{"formula": "I in Pt at 900 K", "xc": "ML-r2SCAN meta-GGA", "segregation free energy at grain boundaries (ΔF_seg) [eV]": -0.96}
{"formula": "CrNbPd12Sc3Y", "sg": "C2/m, No. 12", "xc": "ML-r2SCAN meta-GGA", "incompressibility [GPa]": 147}
{"formula": "CaLaMgO6Ta", "sg": "R3, No. 146", "xc": "ML-r2SCAN meta-GGA", "incompressibility [GPa]": 148}
{"formula": "As12Cs11MgYZr5", "sg": "P1, No. 1", "xc": "ML-r2SCAN meta-GGA", "static relative permittivity": 12.6}
{"formula": "O8Se12Sm6Sr4Zn3", "sg": "P1, No. 1", "xc": "ML-r2SCANh", "formation energy from the elements [eV atom⁻¹]": -2.38}
{"formula": "monolayer h-BN on Ni(111)", "xc": "ML-r2SCAN+rVV10", "unrelaxed W_sep [J/m^2]": 0.79}
{"formula": "CoGaZn2", "sg": "Cmmm, No. 65", "xc": "ML-r2SCAN meta-GGA", "plasma frequency [eV]": 3.62}
{"formula": "non-crystalline Hf20Ti10.3Si3O66.7", "xc": "ML-r2SCAN+rVV10", "remark": "a learned potential made the glass", "material density [g cm⁻³]": 7.21}